Surrogate-model predictions

According to ML-predicted HSE06, an interstitial Cu atom paired with C on the F sublattice at nearest-neighbour distance in alpha-CaF2 has a fixed-charge binding energy (q = +6) of -1.2 eV. At the ML-HSE06 level, the nearest-neighbour configuration of the N_O substitutional defect and a single Fe interstitial in alpha-Al2O3 shows a binding energy of the complex formed via N_O(-1) + Fe_i(0) → N_O–Fe_i(-1) of 0.28 eV.